These calculated values have been blurred a little, so none is exact

formula  space group  case  method  remark  result
monoclinic hafnium oxide  -  Nb–Ba complex (NbHf–BaHf)  approximate HSE06  the host may rearrange around Ba_Hf–Nb_Hf(+1)  transition level above valence band (+1/-1) 1.38 eV
β-gallium oxide  C2/m  O–Sn complex (O_i–Sn_Ga)  approximate HSE06  -  binding energy (positive if they attract) (Sn_Ga(+1) + O_i(-2) → Sn_Ga–O_i(-1)) 1.57 eV
alpha-quartz silica  P3_221  F–F complex (F_i–F_O)  approximate HSE06  F_i can rearrange into a lower defect  binding energy (positive if they attract) (F_O(-1) + F_i(-1) → F_O–F_i(-2)) -0.36 eV
anatase (titanium dioxide)  -  F–Al complex (FO–AlTi)  approximate HSE06  -  transition level above valence band (+1/0) 0.47 eV